Approximate values from a learned model:

ML-DFT-r2SCAN run on Au4 Ca1 Dy1 (I-4m2) finished: imaginary part of the interband dielectric function at 0.5 eV = 40.9
ML-r2SCAN+U run on Ba1 F6 Pb1 Zn1 (P4_2nm) finished: constant-volume specific heat (Cv, 298 K) = 0.395 J/g·K
ML-DFT-HSE06 run on La1 Mn1 O4 (Cmc2_1) finished: site magnetic moment (max.) = 1.66 μB
ML-r2SCAN+rVV10 shifted to the HSE06 gap run on As1 I3 O4 Pb3 (R3m) finished: direct-transition absorption onset at α = 10 × 10⁴ cm⁻¹ = 3.99 eV